{"formula": "NaCuMgSnS4", "sg": "I-4", "case": "Ni(Cu)", "xc": "an ML model of the study of a defect (r²SCAN, against HSE06's band edges)", "remark": "further charges may be stable", "defect formation enthalpy at mid-gap EF under the growth conditions most favourable to the defect [eV]": 0.58}
{"formula": "ZnV2O6", "sg": "Pbcn", "case": "Si on V's site, in the growth that favours it most", "xc": "ML-r²SCAN with HSE06 band edges", "remark": "further charges may be stable", "formation energy ΔEf with the Fermi level at the center of the bandgap [eV]": 2.00}
{"formula": "alamosite (lead(II) metasilicate)", "case": "Si(Pb), in the growth limit that most favours this defect", "xc": "ML-r²SCAN with HSE06 band edges", "remark": "further charges may be stable", "formation energy ΔEf with the Fermi level at the center of the bandgap [eV]": 2.75}
{"formula": "magnesium orthovanadate", "sg": "R-3m", "case": "Cd(Mg), in the growth limit that most favours this defect", "xc": "ML-r²SCAN with HSE06 band edges", "remark": "further charges may be stable", "formation energy ΔEf with the Fermi level at the center of the bandgap [eV]": 0.60}
{"formula": "HgZnS2", "sg": "Pmn2_1", "case": "Tm(Hg), in the growth limit that most favours this defect", "xc": "ML-r²SCAN with HSE06 band edges", "remark": "further charges may be stable", "formation energy ΔEf with the Fermi level at the center of the bandgap [eV]": 0.66}
{"formula": "tilasite (CaMg(AsO4)F)", "case": "Gd(Ca), in the growth limit that most favours this defect", "xc": "ML-r²SCAN with HSE06 band edges", "remark": "further charges may be stable", "formation energy ΔEf with the Fermi level at the center of the bandgap [eV]": -0.46}
{"formula": "SrBi4S7", "sg": "Cm", "case": "As(S), in the growth limit that most favours this defect", "xc": "ML-r²SCAN+rVV10 with HSE06 band edges", "remark": "further charges may be stable", "formation energy ΔEf with the Fermi level at the center of the bandgap [eV]": 0.82}
{"formula": "CsNb4Br11", "sg": "Pmma", "case": "O(Br), in the growth limit that most favours this defect", "xc": "ML-r²SCAN+rVV10 with HSE06 band edges", "remark": "further charges may be stable", "formation energy ΔEf with the Fermi level at the center of the bandgap [eV]": 1.00}
{"formula": "Zn3BeSe4", "sg": "P-43m", "case": "Mn on Zn's site", "xc": "an ML model of the study of a defect (r²SCAN, against HSE06's band edges)", "remark": "further charges may be stable", "defect formation enthalpy at mid-gap EF under the growth conditions most favourable to the defect [eV]": -0.02}
{"formula": "ZrO2", "sg": "Pca21", "case": "Mg on Zr's site, in the growth that favours it most", "xc": "ML-r²SCAN with HSE06 band edges", "remark": "further charges may be stable", "formation energy ΔEf with the Fermi level at the center of the bandgap [eV]": 0.18}
{"formula": "Cu6Zn3As4S12", "sg": "R3", "case": "V(As), in the growth limit that most favours this defect", "xc": "ML-r²SCAN with HSE06 band edges", "remark": "further charges may be stable", "formation energy ΔEf with the Fermi level at the center of the bandgap [eV]": 1.33}
{"formula": "cadmium(II) selenide", "sg": "F-43m", "case": "F(Se), in the growth limit that most favours this defect", "xc": "ML-r²SCAN with HSE06 band edges", "remark": "further charges may be stable", "formation energy ΔEf with the Fermi level at the center of the bandgap [eV]": 0.61}
{"formula": "YP5", "sg": "P21/m", "case": "N on P's site, in the growth that favours it most", "xc": "ML-r²SCAN with HSE06 band edges", "remark": "further charges may be stable", "formation energy ΔEf with the Fermi level at the center of the bandgap [eV]": 1.60}
{"formula": "BaCoS2", "sg": "P21/m", "case": "interstitial Co, in the growth that favours it most", "xc": "ML-r²SCAN with HSE06 band edges", "remark": "further charges may be stable", "formation energy ΔEf with the Fermi level at the center of the bandgap [eV]": 1.49}
{"formula": "NbSbO4", "sg": "Pna2_1", "case": "Pt(Sb), in the growth limit that most favours this defect", "xc": "ML-r²SCAN with HSE06 band edges", "remark": "further charges may be stable", "formation energy ΔEf with the Fermi level at the center of the bandgap [eV]": 1.94}
{"formula": "BiGaRh2S6", "sg": "P2_1/m", "case": "Mg(Bi), in the growth limit that most favours this defect", "xc": "ML-r²SCAN with HSE06 band edges", "remark": "further charges may be stable", "formation energy ΔEf with the Fermi level at the center of the bandgap [eV]": 0.78}
{"formula": "KEu(SeO4)2", "sg": "P-1", "case": "V(O), in the growth limit that most favours this defect", "xc": "ML-r²SCAN with HSE06 band edges", "remark": "further charges may be stable", "formation energy ΔEf with the Fermi level at the center of the bandgap [eV]": 0.57}
{"formula": "CuInZrSe3", "sg": "Cmcm", "case": "Ge(Se), in the growth limit that most favours this defect", "xc": "ML-r²SCAN with HSE06 band edges", "remark": "further charges may be stable", "formation energy ΔEf with the Fermi level at the center of the bandgap [eV]": 1.79}
{"formula": "Al7BN8", "sg": "Cm", "case": "H(i)", "xc": "an ML model of the study of a defect (r²SCAN, against HSE06's band edges)", "remark": "further charges may be stable", "defect formation enthalpy at mid-gap EF under the growth conditions most favourable to the defect [eV]": 1.27}
{"formula": "InS", "sg": "I4/mmm", "case": "interstitial As", "xc": "an ML model of the study of a defect (r²SCAN, against HSE06's band edges)", "remark": "further charges may be stable", "defect formation enthalpy at mid-gap EF under the growth conditions most favourable to the defect [eV]": 2.83}
{"formula": "wurtzite-stannite copper zinc tin sulfide", "case": "Mg(Cu), in the growth limit that most favours this defect", "xc": "ML-r²SCAN with HSE06 band edges", "remark": "further charges may be stable", "formation energy ΔEf with the Fermi level at the center of the bandgap [eV]": 0.57}
{"formula": "Ba4Al5SiAsO12", "sg": "I-4", "case": "N(O)", "xc": "an ML model of the study of a defect (r²SCAN, against HSE06's band edges, with one trapped carrier's self-interaction removed)", "remark": "further charges may be stable", "defect formation enthalpy at mid-gap EF under the growth conditions most favourable to the defect [eV]": 0.95}
{"formula": "CoAl2Se4", "sg": "R-3m", "case": "V(Co), in the growth limit that most favours this defect", "xc": "ML-r²SCAN+rVV10 with HSE06 band edges", "remark": "further charges may be stable", "formation energy ΔEf with the Fermi level at the center of the bandgap [eV]": 0.35}
{"formula": "Ca8Zn4Ge5Si3O28", "sg": "P1", "case": "V(Zn), in the growth limit that most favours this defect", "xc": "ML-r²SCAN with HSE06 band edges", "remark": "further charges may be stable", "formation energy ΔEf with the Fermi level at the center of the bandgap [eV]": 2.44}